- amorphous Bi–In–Sb–Se (28 at.% Bi, 6 at.% In, 19 at.% Sb and 47 at.% Se): ML-r²SCAN with HSE06's shift (remark: a learned potential made the glass; this method failed a lab check) predicted Tauc gap 0.9 eV
- In₀.₂₅Ga₀.₇₅As₀.₁₈₇₅Sb₀.₈₁₂₅–CdTe heterointerface, pseudomorphic on CdSe₀.₃₇₅Te₀.₆₂₅(110): ML-HSE06 + SOC (remark: this method failed a lab check) electron barrier from the first layer into the second 0.7 eV
- amorphous Ni55Hf29B16: ML-r2SCAN meta-GGA (remark: a learned potential made the glass) formation energy -0.4 eV/atom
- Rb₂Nb₂SnCl₅F₇ (No. 44): ML-r²SCAN+rVV10 hole mass 10 m_e
- NiPdPtCu (No. 99): ML-r2SCAN meta-GGA plasma frequency 6.1 eV
- MgTe₀.₁₂₅S₀.₈₇₅–Zn₀.₅₆₂₅Cd₀.₁₈₇₅Mg₀.₂₅S₀.₆₂₅Se₀.₃₇₅ heterointerface, pseudomorphic on Zn₀.₇₅Cd₀.₂₅Se(001): ML-HSE06 + SOC (remark: this method failed a lab check) electron barrier from the first layer into the second -0.6 eV
- Tl₂ReBr₄F₂ (No. 12): ML-r²SCAN+rVV10 mean electron effective mass 7 electron masses
- LiScBr₄ (No. 15), point defect Brᵢ: ML-HSE06 hybrid DFT (remark: further charges may be stable) transition level above valence band (+1/0) 1.7 eV
- KLiHf₂Ag₂F₁₂ (No. 150): ML-r2SCAN meta-GGA formation energy -3.2 eV per atom
- Na2MgCrF7 (Imma), (011) surface: ML-r²SCAN+U surface energy 0.7 J/m²
- CePdIn₄ (No. 63): ML-r2SCAN meta-GGA predicted band gap 0.0 eV
- Mg₃Sb₂ (0001) deposited on Na₂Se (110), coincidence cell 2: ML-r²SCAN+rVV10 with HSE06 band edges valence offset (film less substrate) 2.3 eV
- amorphous germanium gallium oxide (Ga/(Ge+Ga) = 0.41): ML-r2SCAN meta-GGA (remark: a learned potential made the glass) static dielectric constant 8
- amorphous Hf71Ti17Al12 oxide: ML-r²SCAN+rVV10 (remark: a learned potential made the glass) formation energy -3.6 eV/atom
- AlN (101̄0) with a ZrZn overlayer: ML-r2SCAN meta-GGA interface energy 1.7 J/m²
- (211) Y₆N₁₆Si₇ surface (No. 225): ML-r2SCAN meta-GGA surface energy 2.0 J/m²
- Ti₃O₄Cl₂H₂ (No. 122): ML-HSE06 hybrid DFT predicted band gap 3.0 eV
- Ba₂ZnO₃ (No. 15), point defect Fe_{Zn}: ML-r²SCAN with HSE06 band edges (remark: further charges may be stable) transition level above valence band (0/-1) 4.0 eV
- Sb (C2/m), dilute Ba solute: ML-r²SCAN+rVV10 heat of solution from its element -1.6 eV
- C₁₄H₂₀Se₂NaO₂P (No. 9), Se–O exchange defect, charge: 0: ML-r²SCAN+rVV10 energy to exchange two nearby atoms 1.3 eV
- AlTa₃O₉ (No. 15): ML-HSE06 hybrid DFT predicted band gap 5.8 eV
- amorphous In–Ge–Sb–Se (30 at.% In, 28 at.% Ge, 7 at.% Sb and 35 at.% Se): ML-r2SCAN meta-GGA (remark: a learned potential made the glass) static dielectric constant 28
- amorphous SiO2/HfO2 with an oxide layer of 50% Ta and 50% Sc: ML-r2SCAN meta-GGA (remark: a learned potential made the glass; this method failed a lab check; the HfO2 is largely crystalline) threshold shift -0.10 V
- La₂NiCrO₆ (No. 14): ML-r²SCAN+U mean electron effective mass 4 electron masses
- K₂Si₄O₉ (No. 7): ML-PBE0 electronic permittivity 2.2
- crystalline MoNi on amorphous ZrO2: ML-r2SCAN meta-GGA (remark: a learned potential made the glass; this method failed a lab check) effective work function 4.1 eV
- Fe(110) on LiTaO3(10−10) (lithium niobate structure): ML-r²SCAN+rVV10 with HSE06 band edges electron barrier 1.1 eV
- Sr3CdO4 (Cmmm), interstitial Cu: an ML model of the study of a defect (r²SCAN, against HSE06's band edges) (remark: further charges may be stable) defect's formation energy in mid-gap, under the growth that favours it 2.1 eV
- Ca₄LaO(BO₃)₃ (No. 8), point defect C_{O}: ML-DD-RSH-CAM (remark: further charges may be stable) transition level above valence band (0/-1) 4.9 eV
- YNbO₄ (221̄) deposited on AgAlSe₂ (110): ML-r²SCAN+rVV10 with HSE06 band edges valence offset (film less substrate) -2.6 eV
- SrCd2Se3 (I4/mcm): ML-r2SCAN meta-GGA bulk modulus 42 GPa
- Mn (No. 217), Al at infinite dilution: ML-r2SCAN meta-GGA heat of solution from its element -0.8 eV